Estimated by a model fitted to DFT

Calculations on the nearest-neighbour pair of the Cl interstitial and substitutional P on the C site in 4H-SiC with ML-HSE06 yield a fixed-charge binding energy for P_C(+1) + Cl_i(+1) → P_C–Cl_i(+2) of -0.52 eV. Calculations on O occupying one C site and one K atom in an interstitial position on neighbouring sites in C (Fd-3m) with ML-predicted HSE06 (remark: shallow levels aren't counted) yield a 0/-1 level, VBM-referenced of 3.48 eV. Calculations on Zn on the B sublattice directly beside the As-on-B substitution in c-BN with ML-estimated HSE06 yield a charge-neutral pair binding energy of 3.78 eV. With ML-estimated HSE06, we obtain for Ge_B bound to a nearest-neighbour B vacancy with charge -1 in BAs (zinc-blende) a kinetic barrier to long-range diffusion of 3.42 eV. Calculations on a single Re atom replacing Hf as a nearest neighbour of the V_O defect in m-HfO2 with surrogate HSE06 yield a binding energy of the complex formed via Re_Hf(0) + v_O(+1) → Re_Hf–v_O(+1) of 0.67 eV. Calculations on yttrium substituting for indium beside sulfur on the oxygen site in c-In2O3 with estimated HSE06 yield a binding energy of the neutral pair of -0.21 eV. Calculations on a single Na interstitial next to one Cl atom in an interstitial position in silicon with surrogate HSE06 yield a binding energy associated with Cl_i(0) + Na_i(+1) → Cl_i–Na_i(+1) of 0.31 eV. Calculations on a complex of Ge in place of one Ca atom and N at a F site in CaF2 (Fm-3m) with ML-HSE06 (remark: shallow levels aren't counted) yield a 0/-2 ionization level above the VBM of 6.14 eV. Calculations on As at a site normally held by Mo immediately neighbouring Ni at an interstitial site in 2H-MoS2 (P63/mmc) with estimated HSE06 yield an energy lowering upon pairing, As_Mo(-1) + Ni_i(0) → As_Mo–Ni_i(-1) of 0.39 eV. With ML-estimated HSE06, we obtain for a cobalt interstitial paired with interstitial hydrogen in wurtzite AlN a reaction energy gain for Co_i(+2) + H_i(+1) → Co_i–H_i(+3) of -1.02 eV. Calculations on S interstitial [+2] in orthorhombic Si2N2O with ML-predicted HSE06 yield an activation energy for migration of 0.93 eV. With estimated HSE06, we obtain for gallium replacing a silicon atom next to selenium in place of one oxygen atom in α-quartz SiO2 a binding energy evaluated at the valence band's top of 4.37 eV. Calculations on a complex of Ca in place of one Al atom and Mg on the Al site in θ-Al2O3 with estimated HSE06 yield a charge-conserving binding energy for Ca_Al(+1) + Mg_Al(0) → Ca_Al–Mg_Al(+1) of 0.66 eV. Calculations on the Be_Zr-Sr_Zr complex in HfZrO4 (Pc) (an ordered alloy) with estimated HSE06 (remark: shallow levels aren't counted) yield a 0/-1 transition level relative to the CBM (downward) of 4.23 eV. Calculations on migration of interstitial In in CdTe (F-43m) (zinc-blende, charge +1) with ML-r2SCAN yield a migration energy of 0.9 eV. Calculations on a complex of an In atom occupying a W site and a Ti atom occupying a W site in 2H-WSe2 with surrogate HSE06 (remark: shallow levels aren't counted) yield a transition level above valence band (-1/-2) of 0.55 eV. With ML-HSE06, we obtain for a lithium atom occupying a zinc site next to substitutional manganese on the zinc sublattice in wurtzite ZnO (P63mc) a binding energy (positive if they attract) (Li_Zn(0) + Mn_Zn(+2) → Li_Zn–Mn_Zn(+2)) of 1.14 eV. With estimated r2SCAN, we obtain for vacancy-mediated Be_Ta (V_Ta partner) in TaN (WC-type) a rate-limiting migration barrier of 2.99 eV. With ML-HSE06, we obtain for Ag replacing a Mg atom paired with a La atom occupying a Mg site in MgO (Fm-3m) a binding energy (positive if they attract) (Ag_Mg(+1) + La_Mg(+1) → Ag_Mg–La_Mg(+2)) of -0.23 eV. With ML-predicted HSE06, we obtain for the Na_Zr-K_i complex in m-ZrO2 a charge-conserving binding energy for Na_Zr(-3) + K_i(+1) → Na_Zr–K_i(-2) of 1.29 eV. With estimated HSE06, we obtain for F on O's site next to Sn on Y's site in cubic Y2O3 (Ia-3) a defect-pair binding energy for F_O(+1) + Sn_Y(+1) → F_O–Sn_Y(+2) of -0.13 eV. Calculations on the F_O-Sc_Ga pair in beta-Ga2O3 (C2/m) with ML-predicted HSE06 yield a binding energy (positive if they attract) (F_O(+1) + Sc_Ga(0) → F_O–Sc_Ga(+1)) of 0.08 eV. Calculations on the V_O defect directly beside Si substituting for Zn in InGaZnO4 (P2/m) (an ordered alloy) with ML-predicted HSE06 yield a complex binding energy with E_F at the conduction band's bottom of -0.49 eV. Calculations on Al replacing a Sn atom paired with B on the Sn site in alpha-SnO with ML-HSE06 yield a binding energy at E_F = mid-gap of 0.44 eV. With ML-predicted HSE06, we obtain for a vacancy on the P sublattice in the first coordination shell of Te on the P sublattice in zinc-blende InP a complex binding energy for total charge +2 of 0.11 eV. Calculations on a nearest-neighbor pair of substitutional Sn on the W sublattice and N in place of one S atom in bulk 2H-WS2 with estimated HSE06 yield a binding energy of the complex formed via N_S(0) + Sn_W(0) → N_S–Sn_W(0) of 0.13 eV. Calculations on the Sn_Sr-C_i complex in tetragonal SrTiO3 with ML-predicted HSE06 (remark: shallow levels aren't counted) yield a transition level above valence band (+2/+1) of 2.52 eV. Calculations on vacancy-mediated tellurium diffusion in GeO2 (P3121) (α-quartz, on O's site, paired with a vacancy of O, charge +2) with ML-HSE06 yield a migration barrier of 3.15 eV. With surrogate HSE06, we obtain for a nearest-neighbor pair of an extra, interstitial N atom and a Li_i interstitial in wurtzite GaN (P63mc) a binding energy (positive if they attract) (Li_i(+1) + N_i(+1) → Li_i–N_i(+2)) of -0.36 eV. With ML-predicted HSE06, we obtain for one H atom in an interstitial position immediately neighbouring interstitial N in alpha-BeO a fixed-charge binding energy (q = -4) of -0.64 eV.